Approximate values from a learned model (not first-principles results)

With ML-RPBE, we obtain for ScCu₂Li₂(100) surface (I4/mmm) an E_ads of CO (RPBE) of -1.6 eV. Calculations on SmNiAg(210) surface (Pnma) with an ML model of the study of adsorption in HSE06+D4 (starting from r2SCAN's structures) yield a HSE06-D4 Ead of O of -1.5 eV. With ML-RPBE, we obtain for Co₂GaSn(011) surface (Pmn2₁) a DFT (RPBE) adsorption energy for H* of -0.4 eV. With ML-BEEF-vdW, on RPBE's structures, we obtain for HfNiAl(101) surface (Pnma) an adsorption energy ΔE_O calculated with the BEEF-vdW functional of -2.6 eV. Calculations on YbNi₄Au(111) surface (F4̄3m) with ML-RPBE yield a DFT (RPBE) adsorption energy for H* of -0.6 eV. With ML-BEEF-vdW, on RPBE's structures, we obtain for Tb₂Ni₂O₇(211) surface (Fd3̄m) an adsorption energy ΔE_H calculated with the BEEF-vdW functional of -2.3 eV. With ML-RPBE, we obtain for the (112) surface of RuFeP (P4/nmm) a DFT (RPBE) adsorption energy for N* of 0.0 eV. Calculations on Mg₁₂Ca₇Ga₂(001) surface (Cmmm) with an ML model of the study of adsorption in HSE06 (starting from r2SCAN's structures) yield an energy of adsorption of OH from the Heyd–Scuseria–Ernzerhof (HSE06) functional of -2.0 eV. Calculations on CaSbO₃(110) surface (C2/m) with an ML model of the study of adsorption in HSE06 (starting from r2SCAN's structures) yield an energy of adsorption of NH₃ from the Heyd–Scuseria–Ernzerhof (HSE06) functional of -0.9 eV. With an ML model of the study of adsorption in HSE06 (starting from r2SCAN's structures), we obtain for GaIr₂O₆(110) surface (P4₂/mnm) an energy of adsorption of CO from the Heyd–Scuseria–Ernzerhof (HSE06) functional of -2.0 eV. With ML-DFT (r2SCAN), we obtain for CoRhGe(210) surface (Pnma) an E_ads(H) from r2SCAN of -0.7 eV. With an ML model of the study of adsorption in HSE06+D4 (starting from r2SCAN's structures), we obtain for the (103) surface of RhGaGe (P4/nmm) a HSE06-D4 Ead of S of -1.0 eV. With an ML model of the study of adsorption in HSE06 (starting from r2SCAN+rVV10's structures), we obtain for CaAg₂SiS₄(103) surface (I222) an O adsorption energy (HSE06) of 1.0 eV. Calculations on the (11-2) surface of CuScSeS (C2/m) with an ML model of the study of adsorption in HSE06 (starting from r2SCAN's structures) yield a N adsorption energy (HSE06) of 1.9 eV. Calculations on Cu₅Co₄(301) surface (I4/mmm) with ML-RPBE yield an E_ads of OH (RPBE) of -0.1 eV. Calculations on Cu₂SnAl(111) surface (F4̄3m) with ML-RPBE yield a DFT (RPBE) adsorption energy for N* of 0.4 eV. With ML-DFT (r2SCAN), we obtain for Mg₂Ni₇(201̄) surface (C2/m) an E_ads(S) from r2SCAN of -2.5 eV. With ML-RPBE, we obtain for MgBe₄Zn₄P₆(100) surface (Cc) a DFT (RPBE) adsorption energy for H* of 0.4 eV. With ML-DFT (r2SCAN), we obtain for Sr₂MgCu₃MoAs₄P₂(001) surface (P2/m) an E_ads(F) from r2SCAN of -1.5 eV. Calculations on Ga₅As₃Se₃(010) surface (Pmm2) with ML-RPBE yield a DFT (RPBE) adsorption energy for O* of 1.0 eV. With ML-RPBE, we obtain for the (113) surface of La5Si4 (P41212) a DFT (RPBE) adsorption energy for H* of -0.8 eV. With ML-DFT (r2SCAN), we obtain for Sr₁₁Mn₆O₃(001) surface (I4/mcm) an energy of adsorption of NH₃ (r²SCAN meta-GGA) of -0.9 eV. Calculations on Nb₄FeSi₃(101) surface (I4/mcm) with ML-RPBE yield a DFT (RPBE) adsorption energy for C* of 1.4 eV. Calculations on YW₂Fe₁₀(001) surface (Immm) with an ML model of the study of adsorption in HSE06+D4 (starting from r2SCAN's structures) yield an E_ads of CO (HSE06+D4) of -2.5 eV. With ML-RPBE, we obtain for the (0001) surface of Sc3Ni2Al7 (R-3m) a DFT (RPBE) adsorption energy for H* of -0.4 eV. Calculations on La₅As₄O(110) surface (I4) with ML-RPBE yield a DFT (RPBE) adsorption energy for O* of -1.3 eV. With an ML model of the study of adsorption in HSE06 (starting from r2SCAN's structures), we obtain for HfSc₄Ga₃Cu₁₃(011̄2) surface (P3̄m1) a Cl adsorption energy (HSE06) of -2.7 eV. Calculations on Pd₄AuSi(101̄) surface (C2/m) with ML-RPBE yield a DFT (RPBE) adsorption energy for H* of -0.1 eV. With an ML model of the study of adsorption in HSE06 (starting from r2SCAN's structures), we obtain for the (110) surface of KBF4 (Pnma) a N adsorption energy (HSE06) of 3.3 eV. With ML-RPBE, we obtain for MgCuW(110) surface (F4̄3m) a DFT (RPBE) adsorption energy for N* of -1.5 eV. With ML-DFT (r2SCAN), we obtain for MnRh₄Sn₂(101̄4) surface (R3̄m) an energy of adsorption of N₂ (r²SCAN meta-GGA) of -0.2 eV. Calculations on V₂₃B₅AsP₃(312) surface (Pm3̄) with ML-BEEF-vdW, on RPBE's structures yield an adsorption energy ΔE_H calculated with the BEEF-vdW functional of -1.0 eV.